Machine-learning estimates, not calculations

Fm-3m Ir(110) on Pnma Cr3C(011); ML-estimated r2SCAN+rVV10; ideal work of separation 6.11 J/m2
cubic Pd(111) covered by cubic PrMg(111); ML-estimated r2SCAN+rVV10; ideal work of separation 3.95 J/m2